According to ML-r2SCAN+rVV10 with HSE06 band edges, hexagonal Co(0001) on a TiO2(101) [P4_2/mnm] substrate (remark: this method failed a lab check) has an E_c − E_F at the interface of 0.63 eV.

At the ML model of the study of adsorption in HSE06+D4 (starting from r2SCAN's structures) level, a (131)-oriented N1 Ni1 Zr3 surface [Cmcm] shows a H* adsorption energy ΔE_ads (hybrid DFT, HSE06+D4) of -1.39 eV.